AuW6Sc (P4/mmm)
functional: ML-r2SCAN
hydrostatic bulk modulus: 243 GPa

Mn15Y2Si4B6 (I4/mcm)
functional: ML-r2SCAN
hydrostatic bulk modulus: 127 GPa

FeGa2Si2 (Pbcm)
functional: ML-r2SCAN
hydrostatic bulk modulus: 113 GPa

Ir2MnO6 (C2/m)
functional: ML-r2SCAN+U
hydrostatic bulk modulus: 157 GPa

Sr4AgZn5 (P-6m2)
functional: ML-r2SCAN
hydrostatic bulk modulus: 32 GPa

HfIn3Y3O8 (R-3m)
functional: ML-r2SCAN+rVV10
hydrostatic bulk modulus: 65 GPa

AgLaSrTe2Se (Cmcm)
functional: ML-r2SCAN+rVV10
hydrostatic bulk modulus: 43 GPa

Pd5Ga6Ta (Immm)
functional: ML-r2SCAN
hydrostatic bulk modulus: 150 GPa

Au4RhK5 (C2/m)
functional: ML-r2SCAN
hydrostatic bulk modulus: 20 GPa

Mg4Ti22Al23 (C222)
functional: ML-r2SCAN
hydrostatic bulk modulus: 109 GPa

Ga5Er3O12 garnet
functional: ML-r2SCAN
hydrostatic bulk modulus: 184 GPa

Pd3Ni4Cu2Ti3 (P42/mcm)
functional: ML-r2SCAN
hydrostatic bulk modulus: 197 GPa